Surrogate-model predictions

Pt2Si(100) covered by TbMg(100) by surrogate r²SCAN+rVV10 => work of interfacial separation 3.7 J m-2
Sb2Te2Se(0001) covered by ZrS3(001) by surrogate r²SCAN+rVV10 => work of interfacial separation 0.29 J m-2
HfS2(0001) covered by Sc2C(0001) by surrogate r²SCAN+rVV10 (remark: this method failed a lab check: work of separation) => work of interfacial separation 2.21 J m-2
Cmcm CaAg(111) on Pnnm InS(100) by surrogate r²SCAN+rVV10 (remark: this method failed a lab check: work of separation) => work of interfacial separation 1.54 J m-2
Ti(0001) on VB(111) (CrB structure) by surrogate r²SCAN+rVV10 (remark: this method has passed no lab check, and failed one on pairs that react) => work of separation (WoS) 5.36 J m-2
Fm-3m ThP(100) on Pnma Sb2Se3(100) by surrogate r²SCAN+rVV10 (remark: this method failed a lab check: work of separation) => work of interfacial separation 1.06 J m-2
P63/mmc Pm(0001) on I4/mmm MoSi2(001) by surrogate r²SCAN+rVV10 => work of interfacial separation 3.47 J m-2
P6/mmm SrPd5(10-10) on Pm-3m RuAl(110) by surrogate r²SCAN+rVV10 => work of interfacial separation 3.75 J m-2
Fm-3m Cu(110) on I-42d CuGaS2(110) by surrogate r²SCAN+rVV10 (remark: this method failed a lab check: work of separation) => work of interfacial separation 1.47 J m-2
Ti-terminated aluminium diboride-type TiB2(0001)–Sb(0001) interface by surrogate r²SCAN+rVV10 (remark: this method has passed no lab check, and failed one on pairs that react) => work of separation (WoS) 2.48 J m-2
LaNi2(110) covered by Pd7Se2(10-1) by surrogate r²SCAN+rVV10 => work of interfacial separation 3.29 J m-2
lithium niobate-type LiNbO3(11−20)–Zn(0001) interface by surrogate r²SCAN+rVV10 (remark: this method failed a lab check: a work of adhesion's change between two substrates) => work of separation (WoS) 0.51 J m-2
Pt(001) on AlN(10−10) (wurtzite structure) by surrogate r²SCAN+rVV10 (remark: this method failed its lab check) => work of separation (WoS) 3.04 J m-2
WC-terminated ζ-Fe2N-type W2C(110)–NiAl(110) interface by surrogate r²SCAN+rVV10 (remark: this method has passed no lab check, and failed one on pairs that react) => work of separation (WoS) 3.3 J m-2
Fm-3m Au(111) on Pbcn W2C(111) by surrogate r²SCAN+rVV10 => work of interfacial separation 3.4 J m-2
Im-3m Ta(110) on P63/mmc Ta3AlC2(0001) by surrogate r²SCAN+rVV10 => work of interfacial separation 5.65 J m-2
KBrO3(11-20) covered by Hf(10-11) by surrogate r²SCAN+rVV10 (remark: this method failed a lab check: work of separation) => work of interfacial separation 8.15 J m-2
Pm-3m YAg(110) on Pmmn CuTe(001) by surrogate r²SCAN+rVV10 => work of interfacial separation 1.47 J m-2
rock salt-type MgO(001)–Rh(111) interface by surrogate r²SCAN+rVV10 (remark: this method failed a lab check: a work of adhesion's change between two substrates) => work of separation (WoS) 1.07 J m-2
Pm-3m ScPt3(111) on Pnma SrZnO2(001) by surrogate r²SCAN+rVV10 (remark: this method failed a lab check: work of separation) => work of interfacial separation 1.96 J m-2
Ta2N(10-10) covered by Pa(101) by surrogate r²SCAN+rVV10 => work of interfacial separation 4.62 J m-2
InBO3(10-14) covered by In(110) by surrogate r²SCAN+rVV10 (remark: this method failed a lab check: work of separation) => work of interfacial separation 0.62 J m-2
ZrGeO4(103) covered by NbB(111) by surrogate r²SCAN+rVV10 (remark: this method failed a lab check: work of separation) => work of interfacial separation 2.83 J m-2
B-terminated aluminium diboride-type VB2(0001)–Sr(111) interface by surrogate r²SCAN+rVV10 (remark: this method has passed no lab check, and failed one on pairs that react) => work of separation (WoS) 2.94 J m-2